Surrogate-model predictions

formula	symmetry	system	theory	remark	result
monoclinic HfO2	P21/c	Na on Hf's site next to interstitial Cu	estimated HSE06	shallow levels aren't counted	transition level above valence band (+2/+1) 0.69 eV
4H-SiC	P63mc	Ti on Si's site next to W on Si's site	surrogate HSE06	shallow levels aren't counted	transition level above valence band (+1/0) 1.9 eV
IGZO	P2/m	(Li_Zn–Te_O) defect complex, chemically ordered alloy	surrogate HSE06	shallow levels aren't counted	transition level above valence band (+1/0) 1.74 eV
rhombohedral lanthanum aluminate	R-3c	(Sr_La–Co_i) defect complex	ML-estimated HSE06	shallow levels aren't counted	transition level above valence band (0/-1) 4.5 eV
alpha-gallium nitride	-	(Al_Ga–Ni_i) defect complex	surrogate HSE06	shallow levels aren't counted	transition level above valence band (+1/0) 1.83 eV
zinc-blende indium phosphide	-	(K_In–v_P) defect complex	estimated HSE06	shallow levels aren't counted	transition level above valence band (+1/-1) 0.76 eV
2H-aluminum nitride	-	(C_N–Co_i) defect complex	ML-predicted HSE06	shallow levels aren't counted	transition level above valence band (+2/+1) 1.55 eV
β-gallium oxide	C2/m	(As_O–N_i) defect complex	ML-estimated HSE06	shallow levels aren't counted	transition level above valence band (+4/+2) 1.63 eV